Learned estimates of DFT results:

| Compound | Space group | Case | Method | Remark | Result |
|---|---|---|---|---|---|
| Hf4Ta2Ga2SnPd2Au | Amm2, No. 38 | - | ML-r2SCAN | - | estimated bandgap energy 0.0 eV |
| SrRh3BAs | Cmcm | - | ML-r2SCAN | - | bulk modulus K 142 GPa |
| Na0.5K0.5TaO3/SrTiO3, strained to Na0.5Ag0.5NbO3 (001) | - | - | an ML model of a dielectric-dependent hybrid + SOC | this method failed a lab check | conduction band discontinuity ΔE_c (positive if higher in SrTiO3) -0.1 eV |
| Zr5Ge3(10-10) [P63/mcm]/AlN(11-20) [P63mc] interface | - | - | ML-r2SCAN+rVV10 with HSE06 band edges | this method failed a lab check | electron injection barrier 2.5 eV |
| FeAlON | Pmc21, No. 26 | 300 K | ML-r2SCAN | - | k_L (no isotope scattering) 29 W/(m K) |
| SrCu2O2(100) [I41/amd]/GaN(110) [F-43m] heterostructure | - | - | ML-r2SCAN+rVV10 with HSE06 band edges | - | valence band discontinuity ΔE_v (positive if higher in SrCu2O2) 0.4 eV |
| Mn3Cu9Ge2Au4 | Pmn21 | - | ML-r2SCAN | - | bulk modulus K 133 GPa |
| TiVMn2As4 | P2/m, No. 10 | - | ML-r2SCAN | - | shear modulus of elasticity 57 GPa |
| IH3NH3TlGe2Br6 | P1 | - | ML-r2SCAN+rVV10 | - | ΔH_f -0.6 eV/atom |
| V4Zn2CN | P-3m1 | (20-21) surface | ML-r2SCAN | - | surface energy γ 2.2 J m-2 |
| PbSnO3/KNbO3, strained to Sr0.5Pb0.5SnO3 (001) | - | - | an ML model of a dielectric-dependent hybrid + SOC | this method failed a lab check | valence band discontinuity ΔE_v (positive if higher in PbSnO3) 0.3 eV |
| C2/m Sc2Si2O7(010) on C2/c Ta2O5(100) | - | - | ML-r2SCAN+rVV10 with HSE06 band edges | - | valence band discontinuity ΔE_v (positive if higher in Sc2Si2O7) 0.2 eV |
| amorphous Zr66Nb14La11Si9 oxide | - | - | ML-r2SCAN with HSE06's shift | a learned potential made the glass; this method failed a lab check | estimated Tauc band gap 4.6 eV |
| YPdAuSn | F-43m, No. 216 | - | ML-r2SCAN | - | ΔH_f -0.8 eV/atom |
| Mg0.4375Hg0.5625S/GaSb, strained to InP (001) | - | - | ML-HSE06 + SOC | this method failed a lab check | conduction band discontinuity ΔE_c (positive if higher in GaSb) 0.9 eV |
| Sr2Rh4InMg3 | P-4m2, No. 115 | - | ML-r2SCAN | - | shear modulus of elasticity 28 GPa |